Estimates, from a fitted model

Columns: ML-estimated transverse speed of sound [km/s]; ML-estimated Debye temperature [kelvin]; ML-estimated thermal conductivity λ [W/(m K)]; ML-estimated formation enthalpy [eV/atom]
Sr1.92Ca0.08GeO4 is 2.99, 401, 2.13, -2.9
ZrFeSb is 2.77, 328, 9.2, -0.59
O4S3Sm3Ta is 2.82, 340, 1.25, -3.0
CuH$_{4}$WO$_{6}$ is 2.37, 339, 2.31, -1.4
BaNa$_{4}$In$_{2}$Ge$_{2}$O$_{10}$ is 2.71, 364, 2.26, -2.1
Sr(HO)2 (P-3m1) is 2.53, 335, 8.5, -2.0
Bi₁.₈₈B₀.₁₂FeTb₆ is 1.88, 194, 1.12, -0.56
Li$_{3}$Cr$_{3}$In$_{2}$GeSe$_{7}$ is 2.09, 232, 1.14, -0.80
Cu0.9Ag0.1InTe2 is 1.80, 191, 2.77, -0.32
Zn$_{0.74}$Fe$_{0.18}$Mg$_{0.06}$Cu$_{0.02}$Al$_{1.99}$O$_{4}$ is 4.80, 746, 7.8, -3.1
Hf$_{0.8}$Zr$_{0.2}$Ge$_{0.98}$ is 2.66, 345, 9.3, -0.8
half-Heusler SmSbPt is 2.22, 254, 2.61, -1.3
Cr$_{3}$Se is 2.79, 365, 5.5, -0.24
W$_{0.2}$Ru$_{0.8}$Ni$_{2}$ is 3.09, 426, 22.4, 0.00
potassium rubidium lanthanum chloride KRb₃LaCl₇ is 1.73, 172, 0.68, -2.4
AlSiNi$_{2}$ is 3.18, 432, 40.5, -0.55